Output of a DFT surrogate for real and hypothetical materials (not first-principles results).

ML-HSE06 run on hexagonal YAlO3 (yttrium aluminum oxide) [P63cm, hexagonal], (11-20) surface plane, from the bulk band edges finished: ionization energy = 6.74 eV
ML-HSE06 run on orthorhombic SrGd2O4 (strontium gadolinium oxide) [Pnma, orthorhombic], (1 0 0) surface plane, from the bulk band edges finished: ionization energy = 4.63 eV
ML-HSE06 run on monoclinic Ca5Ge2N6 [C2/c, monoclinic], (1 1 -1) surface plane, from the bulk band edges finished: ionization energy = 3.59 eV
ML-HSE06 run on tetragonal AcSbOSe2 [P4/nmm, tetragonal], (1 0 1) surface plane, from the bulk band edges finished: ionization energy = 4.68 eV